Surrogate-model predictions

Calculations on hexagonal SrAg$_{5}$(0001)/cubic AgBr(110) with estimated r2SCAN+rVV10 (remark: this method failed a lab check: work of separation) yield a work of separation of 1.37 J/m².
Calculations on orthorhombic MgB$_{4}$(001)/tetragonal CaZnF$_{4}$(001) with estimated r2SCAN+rVV10 yield a work of separation of 1.19 J/m².
With estimated r2SCAN+rVV10, we obtain for tetragonal Ta$_{2}$Si(101)/cubic ScPt(110) a work of separation of 3.26 J/m².
With estimated r2SCAN+rVV10, we obtain for hexagonal YbSi$_{2}$(10$\bar{1}$1)/cubic LiZn(111) a work of separation of 1.37 J/m².
Calculations on P21/m TaS3(10-1) on P-3m1 SiTe2(0001) with estimated r2SCAN+rVV10 yield a work of separation of 0.23 J/m².
With estimated r2SCAN+rVV10, we obtain for cubic ScPt$_{3}$(111)/trigonal Sb$_{2}$Te(0001) a work of separation of 1.81 J/m².
Calculations on cubic Nb(110)/orthorhombic CoGe$_{2}$(111) with estimated r2SCAN+rVV10 yield a work of separation of 3.96 J/m².
With estimated r2SCAN+rVV10, we obtain for cubic Pd(111)/cubic Au(110) a work of separation of 2.87 J/m².
With estimated r2SCAN+rVV10, we obtain for cubic VRh$_{3}$(100)/tetragonal Cu$_{2}$WS$_{4}$(001) (remark: this method failed a lab check: work of separation) a work of separation of 2.22 J/m².
With estimated r2SCAN+rVV10, we obtain for orthorhombic Pt$_{2}$Ge$_{3}$(100)/hexagonal Re(10$\bar{1}$0) a work of separation of 3.54 J/m².
With estimated r2SCAN+rVV10, we obtain for cubic Ag(100)/trigonal Ti$_{2}$O(0001) a work of separation of 3.19 J/m².
Calculations on cubic Pt(111)/tetragonal AgGaTe$_{2}$(110) with estimated r2SCAN+rVV10 (remark: this method failed a lab check: work of separation) yield a work of separation of 2 J/m².